Estimates for ideal, clean interfaces

| Compound | Method | Remark | Work of separation [J/m²] |
|---|---|---|---|
| hexagonal WN (10-10)/cubic ZnGa2O4 (100) junction | estimated r2SCAN+rVV10 | this method failed a lab check: work of separation | 1.86 |
| Pm-3m SrHg(100) on I4/mmm MoSi2(001) | estimated r2SCAN+rVV10 | - | 2.02 |